Rough figures, taken from calculations and perturbed at random

At the approximate HSE06 level, Si on Hf's site next to a vacancy of O in monoclinic HfO2 [P21/c] shows a complex binding energy (Si_Hf× + V_O× -> (Si_Hf–V_O)×, positive means attraction) of 1.26 eV.

At the approximate HSE06 level, S_O–C_O in low quartz (silicon(IV) oxide) (remark: C_O–S_O(-1) has rearranged away from the named sites; C_O–S_O(-2) has rearranged away from the named sites) shows a (-1/-2) CTL above the VBM of 5.02 eV.